ML estimates for known or invented materials.

ML-DFT (r2SCAN) run on Cd₂InGaO₅ [P3̄, #147] finished: hole effective mass mh* = 3.02 m_0
ML-r²SCAN with HSE06 band edges run on AuPd₂S₄ [P2/m, #10], palladium monovacancy (remark: further charges may be stable) finished: (0/-) acceptor level above the valence band = 0.40 eV